ML-r2SCAN with HSE06 band edges predicts that Nd_Cd in ordered Cd0.2Zn0.8Se (I-4m2, #119) (in the growth that favours it most) (remark: further charges may be stable) has a formation energy with Fermi level in mid gap of 1.13 eV.

ML-hybrid DFT (HSE06) predicts that Ta2In3PdO11 (P42nm, #102) has an electronic permittivity of 5.12.

ML-DFT (r2SCAN) gives K4Sb3AsH16O20 (P-1, #2) an energy of formation of -1.37 eV per atom.

ML-DFT (r2SCAN) predicts that the (001) surface of Ru3Ge (C2/m) has a surface energy of 1.73 J/m².

ML-DFT (r2SCAN) predicts that Pb2Bi2O7 (Pc) has an estimated band gap of 1.01 eV.

ML-r2SCAN+rVV10 predicts that an orthorhombic CaTiO3(100)/hexagonal BN(0001) stack (remark: this method failed a lab check) has a work of separation of 0.37 J/m².

ML-hybrid DFT (HSE06) gives Te on Al's site in CdAl2Te4 (I-4) (remark: further charges may be stable) a transition level above valence band (+1/0) of 0.94 eV.

ML-DFT (r2SCAN) predicts that CaLa6Mg (C2/m) has an estimated band gap of 0.00 eV.

ML-DFT (r2SCAN) gives amorphous Mg72Sb16Sr12 oxide (remark: a learned potential made the glass) a formation energy of -2.65 eV/atom.

ML-DFT (r2SCAN) predicts that the (110) CaAlFeAu3 surface (Pm-3m, #221) has a work function of 3.80 eV.

an ML model of a dielectric-dependent hybrid + spin-orbit coupling gives a β-(AlxIn1−x)2O3 (x = 0.75)/β-(AlxGa1−x)2O3 (x = 0.75) heterostructure, pseudomorphic on β-Al1.25In0.25Ga0.5O3(001) (remark: this method failed a lab check) an electron barrier from the first layer into the second of 0.52 eV.

ML-DFT (r2SCAN) predicts that GdCo4Sn6 (I-42m, #121) has a plasma frequency of 2.48 eV.